These calculated values have been blurred a little, so none is exact

compound; space group; case; theory; remark; result
diamond cubic Si; Fd3̄m; Pd(Si) center; approximate DFT-HSE06; -; charge-state transition level (0/−1) referenced to the VBM 1.11 eV
4H-SiC; -; F(C)-Sc(Si) complex; approximate DFT-HSE06; -; charge-state transition level (+2/+1) referenced to the VBM 1.71 eV
bixbyite In₂O₃; Ia3̄; C(O)-Mo(In) complex; approximate DFT-HSE06; "a level of C_O–Mo_In may be missing; at or just beyond a band edge in HSE06"; charge-state transition level (+1/0) referenced to the VBM 2.82 eV
HfO2; Pca21; W on Hf's site; approximate DFT-HSE06; some electrons of W_Hf(-4) may be the host's own; charge-state transition level (−3/−4) referenced to the VBM 5.49 eV
wurtzite AlN; P6₃mc; Li(Al) center; approximate DFT-HSE06; -; charge-state transition level (−1/−2) referenced to the VBM 1.82 eV
α-quartz SiO2; P3221; As on Si's site next to C on Si's site; approximate DFT-HSE06; the host may rearrange around As_Si–C_Si(-1); charge-state transition level (+1/−1) referenced to the VBM 3.62 eV